{"formula": "MnSbS2Cl", "sg": "Pnma", "case": "S on Cl's site, in the growth that favours it most", "xc": "ML-r2SCAN with HSE06 band edges", "remark": "further charges may be stable", "defect formation energy E^f for a mid-gap Fermi level [eV]": 0.1}
{"formula": "LaZn2MnGe", "sg": "P4/nmm", "xc": "ML-r²SCAN", "unscreened plasma frequency [eV]": 2.3}